These calculated values have been blurred a little, so none is exact

A complex of a substitutional Zr impurity at the Hf site and a substitutional Ca impurity at the Hf site in monoclinic HfO2 was studied in approximate HSE (remark: the host may rearrange around Ca_Hf–Zr_Hf(0); the host may rearrange around Ca_Hf(0)), where its Eb (Ca_Hf^× + Zr_Hf^× → (Ca_Hf-Zr_Hf)^×, positive if bound) equals -0.24 eV.
B on Si's site next to interstitial O in zinc-blende SiGe (F-43m) (an ordered alloy) was studied in approximate HSE (remark: B_Si(-1) can rearrange into a lower defect), where its Eb (neutral pair from neutral constituents, positive if bound) equals 0.34 eV.
A complex of F at an interstitial site and a substitutional C impurity at the Si site in α-quartz O2Si was studied in approximate HSE (remark: C_Si–F_i can rearrange into a lower defect; F_i can rearrange into a lower defect), where its Eb (C_Si^× + F_i′ + e⁻ → (C_Si-F_i)′′, positive if bound) equals -0.76 eV.
C on N's site next to Ca on Al's site in wurtzite AlN (P63mc) was studied in approximate HSE (remark: C_N–Ca_Al(+4) may not be converged), where its Eb (C_N^••• + Ca_Al^• → (C_N-Ca_Al)^••••, positive if bound) equals 3.45 eV.